A fitted model's guesses for known or invented materials (not simulated directly)

Q: What does ML-HSE give for triclinic C₃₀H₃₇NO₆ (space group P1, triclinic)?
A: The estimated energy gap is 4.30 eV.